Rough figures, taken from calculations and perturbed at random

Crystal  Space group  Case  Method  Remark  Result
HfZrO4  Pc  tungsten at a hafnium site next to an oxygen vacancy, an ordered alloy  approximate HSE06  some electrons of W_Hf–v_O(-3) may be the host's own; some electrons of W_Hf(-3) may be the host's own  binding energy of the pair in charge state -3 1.09 eV
β-Ga2O3  C2/m  Mg on Ga's site next to Si on Ga's site  approximate HSE06  -  binding energy when E_F lies at mid-gap 0.45 eV
bixbyite In2O3  -  vacant oxygen site beside an oxygen vacancy  approximate HSE06  -  binding energy (positive if they attract) (v_O(+2) + v_O(+2) → v_O–v_O(+4)) -1.19 eV
alpha-Al2O3  -  N at a site normally held by O and one Hf atom in place of a host Al atom on neighbouring sites  approximate HSE06  -  complex binding energy, Hf_Al(+1) + N_O(+1) → Hf_Al–N_O(+2) -0.33 eV
wurtzite AlN  -  Sc substituting for Al paired with a N interstitial  approximate HSE06  -  stabilization energy of the pair in Sc_Al(0) + N_i(+2) → Sc_Al–N_i(+2) 0.31 eV
germanium  -  nearest-neighbour pair of a single H interstitial and Al occupying one Ge site  approximate HSE06  -  complex binding energy for total charge 0 0.98 eV
wurtzite GaN  -  Be_Ga-Sc_Ga pair  approximate HSE06  -  binding energy (positive if they attract) (Be_Ga(0) + Sc_Ga(0) → Be_Ga–Sc_Ga(0)) 0.18 eV
rutile SnO2  -  substitutional In on the Sn site paired with one Nb atom in place of a host Sn atom at nearest-neighbour distance  approximate HSE06  -  binding energy for In_Sn(0) + Nb_Sn(+1) → In_Sn–Nb_Sn(+1) 0.65 eV